Estimates, from a fitted model

Yes — the room-temperature ML-estimated IP of SrBe2P2 is 4.54 eV.